ML-r2SCAN meta-GGA predicts that the (10-12) surface plane of SiRhSb₂ (space group P-3m1, trigonal) has a work function Φ of 4.62 eV.
ML-r2SCAN+rVV10 predicts that the (101) surface plane of ordered BiTe₀.₅S₂.₅ (space group Pmmn, orthorhombic) has an ionisation energy of 5.88 eV.
ML-r2SCAN+rVV10 predicts that amorphous W₉₂Cu₈ alloy (at.%, mass density 2.246 g cm⁻³) (remark: a learned potential made the glass) has an E_form of 0.57 eV atom⁻¹.
ML-r2SCAN+rVV10 with HSE06 band edges predicts that lead sulfide (110) covered by barium zirconate (100), lattice match 2 has a VBO (BaZrO₃ relative to PbS) of -2.29 eV.
ML-r2SCAN meta-GGA gives the (110) surface plane of AgMoO₃ (silver molybdenum oxide) (space group Pn-3, cubic) an OOH adsorption energy using the regularized-restored SCAN (r²SCAN) functional of 3.06 eV.
ML-r2SCAN meta-GGA gives intermetallic LiMg₇ (space group P-6m2, hexagonal) an estimated VBM–CBM gap of 0.00 eV.
ML-r2SCAN with HSE06 band edges predicts that a substitutional antimony dopant in silicon (Si) (space group P6₃/mmc, hexagonal) (remark: further charges may be stable) has a donor level (0/+) above Ev of 0.90 eV.
ML-HSE06 hybrid DFT predicts that the (001) surface of In3SnI5 (space group P212121) (from the bulk band edges) has an ionisation energy of 5.40 eV.
ML-HSE06 hybrid DFT gives a-Si₀.₆₄Al₀.₂₇Sr₀.₀₉O₁.₄₅N₀.₂₂ (remark: a learned potential made the glass) an estimated bandgap with tail states of 4.84 eV.
ML-RPBE gives the (103) surface plane of La₂SbO₂ (space group I4/mmm, tetragonal) a N adsorption energy (RPBE) of 0.50 eV.
ML-r2SCAN meta-GGA predicts that LiBe₂InTe₄ (lithium beryllium indium telluride) (space group I-42m, tetragonal) has a modulus of elasticity in shear of 22.0 GPa.
ML-r2SCAN+U gives the (131) surface of CuV2O6 (space group P-1) an ionisation energy of 7.89 eV.
ML-r2SCAN meta-GGA predicts that bismuth mononitride (BiN) (space group P6₃mc, hexagonal) has a high-frequency dielectric constant ε∞ of 12.6.
ML-r2SCAN+rVV10 predicts that the (111) surface of BaSc2Bi2S (space group P4/mmm) has a work function Φ of 3.65 eV.
ML-r2SCAN+rVV10 gives Ti₈C₅(01-12) with a hexagonal carbon(0001) overlayer (remark: this method failed a lab check) a work of separation per unit area of 0.95 J/m².
ML-r2SCAN+rVV10 gives a-Si₀.₈₃Sr₀.₁₇O₁.₄₂N₀.₂₇ (remark: a learned potential made the glass) a Young's modulus E of 81 GPa.